Throughout this document, values are a machine-learned model's estimates of what the named functional would produce, not calculations or measurements. Some random noise has been added.

ML-HSE06 puts the total vacancy-dopant binding energy for a monovacancy with two Si and two B substituted in its first shell in diamond-cubic germanium (remark: all defects neutral) at 0.2 eV.
Checked the ML-HSE06 pairing energy (neutral pair from neutral constituents, isolated defects minus complex) for a Na substitutional paired with interstitial Li in silicon and got about 1.90 eV.
Method: ML-HSE06; property: total neutral-cluster binding energy; structure: the vacancy-centred SbAlV cluster in diamond cubic Si (Fd-3m); value: 3.33 eV.
Here the binding energy of the complex for neutral pair from neutral constituents (energy cost of separating the pair) for a substitutional Ta impurity next to a Na interstitial defect in α-Ge is given by ML-HSE06 as 0.9 eV.
The table lists the ML-HSE06 capture energy (drop in energy on adding one neutral interstitial to the neutral cluster) for fluorine at an interstitial site held at a single Be4V defect in diamond cubic silicon as about 3.4 eV.
[ML-HSE06] The association energy (isolated defects minus complex) for neutral defects for a Li–Sb defect pair (Li_{Si}–Sb_{Si}) in zinc blende SiGe (ordered alloy structure) is 1.33 eV.
Our ML-HSE06 estimate of the trap binding energy (last interstitial only, all species neutral, positive if trapped) for diamond-cubic Ge (Fd-3m) containing oxygen at an interstitial site attached to the dopant-decorated vacancy Sn2V is about 1.3 eV.
For the binding energy (positive if they attract) (between neutral defects) for Ba on Si's site next to interstitial Pt in diamond cubic Si (Fd-3m), the ML-HSE06 value is 3.0 eV.
The ML-HSE06 number for the trap binding energy (last interstitial only, all species neutral, positive if trapped) of the complex formed when interstitial tantalum joins the dopant-decorated vacancy InV in diamond-cubic Ge (Fd-3m) is about 2.38 eV.
We consider a monovacancy with one Sn and two Se substituted in its first shell in Si-I (remark: all defects neutral), for which the ML-HSE06 total vacancy-dopant binding energy is 6.2 eV.
The short answer is that the ML-HSE06 association energy for neutral pair from neutral constituents (energy released on pairing) for N_Si-Ptᵢ in Si-I is about 1.5 eV.
